Estimated by a model fitted to DFT

We ran surrogate r²SCAN+rVV10 on a film of hexagonal AuSn(0001) on cubic cobalt disilicide (111) and found that its work of separation per unit area is 2.23 J/m². We ran surrogate r²SCAN+rVV10 on a film of B2 VTc(110) on tetragonal strontium molybdate (001) (remark: this method failed a lab check: work of separation) and found that its work of separation per unit area is 1.52 J/m². We ran surrogate r²SCAN+rVV10 on a film of cubic LaMg(110) on cubic SrTl(111) and found that its work of separation per unit area is 1.39 J/m². We ran surrogate r²SCAN+rVV10 on a film of hexagonal LaCu$_2$(10$\bar{1}$1) on kesterite CZTS(100) (remark: this method failed a lab check: work of separation) and found that its work of separation per unit area is 1.82 J/m².